Predictions of a model fitted to DFT for known or invented materials.

When H12C3NO12 (space group #14) is calculated with ML-r²SCAN+SOC, the valence spin splitting coefficient α is 0.0000 eV Å.

We ran ML-r²SCAN+SOC on C10H8Br4O2Pb (space group #1) and found that its valence spin splitting coefficient α is 0.1728 eV Å.

We ran ML-r²SCAN+SOC on barium fluorogermanate (BaGeF6) (space group #225) and found that its valence spin splitting coefficient α is 0.0000 eV Å.

We ran ML-r²SCAN+SOC on Pb2UZr2K2S10 (space group #11) and found that its valence spin splitting coefficient α is 0.0000 eV Å.